Approximate values from a learned model (not simulated directly):

We ran ML-r²SCAN on Co3Zn2Se2 (C2/m, monoclinic) and found that its ε2^inter(1.5 eV) is 19.5. We ran ML-r²SCAN on Y2ZnAu (P21/m, monoclinic) and found that its ε2^inter(1.5 eV) is 21.3. When NiTa2As4 (Imma, orthorhombic) is calculated with ML-r²SCAN, the ε2^inter(1.5 eV) is 23.4. We ran ML-r²SCAN on Sr3Ga3Ti8 (Immm, orthorhombic) and found that its ε2^inter(1.5 eV) is 23.9. When Cu10Si3Ni5Ge6P12 (P-3m1, trigonal) is calculated with ML-r²SCAN, the ε2^inter(1.5 eV) is 21.2. We ran ML-r²SCAN on Y4Ir9Si5 (R-3m, rhombohedral) and found that its ε2^inter(1.5 eV) is 25.9. We ran ML-r²SCAN on RhMn2Ga3 (P4/mmm, tetragonal) and found that its ε2^inter(1.5 eV) is 23.8. When CaBe14Ga (P-6m2, hexagonal) is calculated with ML-r²SCAN, the ε2^inter(1.5 eV) is 25.3. When NbCo4Au5 (P4/mmm, tetragonal) is calculated with ML-r²SCAN, the ε2^inter(1.5 eV) is 30.2. We ran ML-r²SCAN on ScRuCuGa (F-43m, cubic) and found that its ε2^inter(1.5 eV) is 16.0. When CaInFe (Pnma, orthorhombic) is calculated with ML-r²SCAN, the ε2^inter(1.5 eV) is 24.2. We ran ML-r²SCAN on Ta4Ge2C (Pbam, orthorhombic) and found that its ε2^inter(1.5 eV) is 22.9. We ran ML-r²SCAN on HoY2Al (Pnma, orthorhombic) and found that its ε2^inter(1.5 eV) is 26.1. When TaCoNiGa (F-43m, cubic) is calculated with ML-r²SCAN, the ε2^inter(1.5 eV) is 19.9. When Y3Rh2IrRu3 (P-62m, hexagonal) is calculated with ML-r²SCAN, the ε2^inter(1.5 eV) is 39.8. When La3GaIr (Pmmn, orthorhombic) is calculated with ML-r²SCAN, the ε2^inter(1.5 eV) is 24.6.